Q: What does ML-r2SCAN+rVV10 give for a (10-1)-oriented triclinic Ce3CuS7Si surface (space group P1) (from the bulk band edges)?
A: The ionization energy is 4.74 eV.

Task: estimate the ML-r2SCAN result for a (10-1)-oriented monoclinic C2HfO6 surface (space group P21/c) (from the bulk band edges).
Answer: ionization energy 8.64 eV